CrInCoTe₃ (space group No. 11) by ML-r²SCAN (remark: without LO-TO splitting) -> highest phonon wavenumber at q = 0 (without LO–TO splitting) 241 cm^-1
Fe₂Sr₃Te₅ (space group No. 71) by ML-r2SCAN+U (remark: without LO-TO splitting) -> highest phonon wavenumber at q = 0 (without LO–TO splitting) 200 cm^-1
Na₄P₂Se₆ (space group No. 1) by ML-r2SCAN+rVV10 (remark: without LO-TO splitting) -> highest phonon wavenumber at q = 0 (without LO–TO splitting) 482 cm^-1
CuCrP₂O₈ (space group No. 11) by ML-r2SCAN+U (remark: without LO-TO splitting) -> highest phonon wavenumber at q = 0 (without LO–TO splitting) 1166 cm^-1
Ru₂Bi₄ZnBeO₁₂ (space group No. 146) by ML-r2SCAN+U (remark: without LO-TO splitting) -> highest phonon wavenumber at q = 0 (without LO–TO splitting) 757 cm^-1
V₃Ta₂Si (space group No. 194) by ML-r²SCAN (remark: without LO-TO splitting) -> highest phonon wavenumber at q = 0 (without LO–TO splitting) 432 cm^-1
gold(I) sulfide (space group No. 12) by ML-r²SCAN (remark: without LO-TO splitting) -> highest phonon wavenumber at q = 0 (without LO–TO splitting) 361 cm^-1
Mn₂AlF₆ (space group No. 2) by ML-r2SCAN+U+rVV10 (remark: without LO-TO splitting) -> highest phonon wavenumber at q = 0 (without LO–TO splitting) 622 cm^-1
LiTa3O3 (space group Pm-3m) by ML-r²SCAN (remark: without LO-TO splitting) -> highest phonon wavenumber at q = 0 (without LO–TO splitting) 556 cm^-1
Ag₇CdK₇Te₇S (space group No. 170) by ML-r2SCAN+rVV10 (remark: without LO-TO splitting) -> highest phonon wavenumber at q = 0 (without LO–TO splitting) 214 cm^-1
Sn₃AlInN₄ (space group No. 156) by ML-r²SCAN (remark: without LO-TO splitting) -> highest phonon wavenumber at q = 0 (without LO–TO splitting) 691 cm^-1
ScAgSe₂ (space group No. 164) by ML-r2SCAN+rVV10 (remark: without LO-TO splitting) -> highest phonon wavenumber at q = 0 (without LO–TO splitting) 267 cm^-1
CaRa₃S₄ (space group No. 65) by ML-r2SCAN+rVV10 (remark: without LO-TO splitting) -> highest phonon wavenumber at q = 0 (without LO–TO splitting) 243 cm^-1
TcY₃O₇ (space group No. 20) by ML-r2SCAN+U (remark: without LO-TO splitting) -> highest phonon wavenumber at q = 0 (without LO–TO splitting) 795 cm^-1
GeAsS₄ (space group No. 65) by ML-PBEsol+U (remark: without LO-TO splitting) -> highest phonon wavenumber at q = 0 (without LO–TO splitting) 380 cm^-1
MoTeSe (space group No. 187) by ML-r²SCAN (remark: without LO-TO splitting) -> highest phonon wavenumber at q = 0 (without LO–TO splitting) 329 cm^-1